Machine-learning estimates, not calculations

wurtzite GaN, lithium substituting for gallium beside hafnium on the gallium site by estimated HSE06 (remark: shallow levels aren't counted) -> transition level below conduction band (0/-1) 2.47 eV